Neural-network predictions for materials that may not exist

| crystal | symmetry | case | functional | result |
|---|---|---|---|---|
| V2Zn2BaO8 | No. 142 | 300 K | ML-DFT-r2SCAN | lattice thermal conductivity κ_l in the absence of isotopic disorder 1.8 W m-1 K-1 |
| In2Sr3P4 | No. 15 | - | ML-r2SCAN+rVV10 | isotopically pure average lattice thermal conductivity at 300 K (r2SCAN, BTE) 1.9 W m-1 K-1 |
| HgAlPS | R3m | temperature: 300 | ML-DFT-r2SCAN | isotopically pure average lattice thermal conductivity at 300 K (r2SCAN, BTE) 4 W m-1 K-1 |
| NdO2H2Cl | No. 11 | 300 K | ML-DFT-r2SCAN | lattice thermal conductivity κ_l in the absence of isotopic disorder 4 W m-1 K-1 |
| TlIn2F7 | Cmmm | at 300 K | ML-DFT-r2SCAN | lattice thermal conductivity κ_l in the absence of isotopic disorder 1.3 W m-1 K-1 |
| Sn2Be2As3P | No. 5 | - | ML-DFT-r2SCAN | isotopically pure average lattice thermal conductivity at 300 K (r2SCAN, BTE) 26 W m-1 K-1 |
| K5Li2NdF10 | C2221 | at 300 K | ML-DFT-r2SCAN | lattice thermal conductivity κ_l in the absence of isotopic disorder 0.9 W m-1 K-1 |
| TiSi5O12 | No. 5 | - | ML-DFT-r2SCAN | isotopically pure average lattice thermal conductivity at 300 K (r2SCAN, BTE) 3 W m-1 K-1 |
| BiSb3Te6 | No. 160 | - | ML-r2SCAN+rVV10 | isotopically pure average lattice thermal conductivity at 300 K (r2SCAN, BTE) 1.3 W m-1 K-1 |
| CsSbAs | P6222 | at 300 K | ML-DFT-r2SCAN | lattice thermal conductivity κ_l in the absence of isotopic disorder 0.4 W m-1 K-1 |
| GaHg2LiTe4 | No. 121 | temperature: 300 | ML-r2SCAN+rVV10 | isotopically pure average lattice thermal conductivity at 300 K (r2SCAN, BTE) 0.7 W m-1 K-1 |
| Ra2TiO4 | P21/c | - | ML-DFT-r2SCAN | isotopically pure average lattice thermal conductivity at 300 K (r2SCAN, BTE) 1.0 W m-1 K-1 |
| HfFeBiPbO6 | No. 146 | 300 K | ML-r2SCAN+U | lattice thermal conductivity κ_l in the absence of isotopic disorder 2.0 W m-1 K-1 |
| Hg2Cd2Te3S | No. 5 | - | ML-r2SCAN+rVV10 | isotopically pure average lattice thermal conductivity at 300 K (r2SCAN, BTE) 0.5 W m-1 K-1 |
| MnSc4S7 | Cm | temperature: 300 | ML-DFT-r2SCAN | isotopically pure average lattice thermal conductivity at 300 K (r2SCAN, BTE) 2.0 W m-1 K-1 |
| MnSbP2O8 | No. 102 | 300 K | ML-r2SCAN+U | lattice thermal conductivity κ_l in the absence of isotopic disorder 4 W m-1 K-1 |